Estimated by a model fitted to DFT

Formula, Functional, Work of separation [J/m²]
P4/nmm InBi(102) on Cmcm Zr3AlN(021), surrogate r2SCAN+rVV10, 2.2